Ti6HN5 in C2/m; ML-DFT-r2SCAN; imaginary part of the interband dielectric function at 0.75 eV 60
cubic Pd<sub>4</sub>Ca<sub>3</sub>Ge<sub>4</sub> in #217; ML-DFT-r2SCAN; imaginary part of the interband dielectric function at 0.75 eV 33.8
hexagonal Nb<sub>9</sub>Cu<sub>2</sub>S<sub>6</sub> in #189; ML-DFT-r2SCAN; imaginary part of the interband dielectric function at 0.75 eV 32.6
VFeReAu5O8 in Cm, monoclinic; ML-r²SCAN+U; imaginary part of the interband dielectric function at 0.75 eV 7.3
rhombohedral Al<sub>3</sub>Zn<sub>2</sub>Ag<sub>6</sub> in #166; ML-DFT-r2SCAN; imaginary part of the interband dielectric function at 0.75 eV 69
La6Sn2Se3S in C2/m; ML-r²SCAN+rVV10; imaginary part of the interband dielectric function at 0.75 eV 10.2
tetragonal IrNb<sub>5</sub>Ta<sub>2</sub> in #139; ML-DFT-r2SCAN; imaginary part of the interband dielectric function at 0.75 eV 65
triclinic AgTl<sub>2</sub>Ti<sub>5</sub>LiTe<sub>12</sub> in #2; ML-r²SCAN+rVV10; imaginary part of the interband dielectric function at 0.75 eV 13.6
tetragonal SnNi<sub>4</sub>SrP<sub>2</sub> in #123; ML-DFT-r2SCAN; imaginary part of the interband dielectric function at 0.75 eV 34.0
orthorhombic Ta<sub>4</sub>GeGaN<sub>2</sub> in #38; ML-DFT-r2SCAN; imaginary part of the interband dielectric function at 0.75 eV 44.0
Ca2La2Ni3Sb8 in R-3m; ML-r²SCAN+rVV10; imaginary part of the interband dielectric function at 0.75 eV 31.9
orthorhombic Ag<sub>2</sub>Rh<sub>3</sub>Mg<sub>8</sub> in #65; ML-DFT-r2SCAN; imaginary part of the interband dielectric function at 0.75 eV 56
hexagonal ZnMg<sub>5</sub> in #189; ML-DFT-r2SCAN; imaginary part of the interband dielectric function at 0.75 eV 96
hexagonal Ga<sub>3</sub>NiY<sub>3</sub>Ge<sub>2</sub> in #189; ML-DFT-r2SCAN; imaginary part of the interband dielectric function at 0.75 eV 17.0
tetragonal Tc<sub>5</sub>Mo<sub>2</sub>Ge<sub>2</sub> in #139; ML-DFT-r2SCAN; imaginary part of the interband dielectric function at 0.75 eV 44.5
monoclinic Sn<sub>4</sub>NiCoY<sub>2</sub> in #6; ML-DFT-r2SCAN; imaginary part of the interband dielectric function at 0.75 eV 31.8
cubic AlZnCaLa in #216; ML-DFT-r2SCAN; imaginary part of the interband dielectric function at 0.75 eV 43.4
cubic RuIrN<sub>2</sub> in #225; ML-DFT-r2SCAN; imaginary part of the interband dielectric function at 0.75 eV 22.2
BaIr4N4 in P42/n; ML-DFT-r2SCAN; imaginary part of the interband dielectric function at 0.75 eV 27.5
monoclinic Cu<sub>3</sub>Ni<sub>4</sub>Mg<sub>2</sub> in #12; ML-DFT-r2SCAN; imaginary part of the interband dielectric function at 0.75 eV 45.1
SrCaBi4 in F-43m; ML-r²SCAN+rVV10; imaginary part of the interband dielectric function at 0.75 eV 54
tetragonal Zn<sub>2</sub>AuCa<sub>5</sub> in #140; ML-DFT-r2SCAN; imaginary part of the interband dielectric function at 0.75 eV 48.4
orthorhombic Ni<sub>2</sub>RhMg<sub>8</sub> in #71; ML-DFT-r2SCAN; imaginary part of the interband dielectric function at 0.75 eV 48.9
tetragonal GaTa<sub>4</sub>Th<sub>6</sub>SiC<sub>11</sub> in #107; ML-DFT-r2SCAN; imaginary part of the interband dielectric function at 0.75 eV 25.9
La2Ir4ZnP3 in P-4m2; ML-DFT-r2SCAN; imaginary part of the interband dielectric function at 0.75 eV 23.3
GaSi3 in I-42d; ML-DFT-r2SCAN; imaginary part of the interband dielectric function at 0.75 eV 10.7
trigonal Tm<sub>5</sub>S<sub>7</sub> in #164; ML-DFT-r2SCAN; imaginary part of the interband dielectric function at 0.75 eV 3.14
tetragonal Os<sub>2</sub>ThP<sub>2</sub> in #139; ML-DFT-r2SCAN; imaginary part of the interband dielectric function at 0.75 eV 21.1
Hf3Cu4Sn4 in Immm; ML-DFT-r2SCAN; imaginary part of the interband dielectric function at 0.75 eV 30.0
Ca15Mg2AlZn6Ga12 in Pmma; ML-DFT-r2SCAN; imaginary part of the interband dielectric function at 0.75 eV 43.0
orthorhombic Ag<sub>5</sub>Zn<sub>3</sub>Ca<sub>12</sub> in #22; ML-DFT-r2SCAN; imaginary part of the interband dielectric function at 0.75 eV 53
monoclinic La<sub>4</sub>Te<sub>2</sub>SeS in #10; ML-r²SCAN+rVV10; imaginary part of the interband dielectric function at 0.75 eV 37.4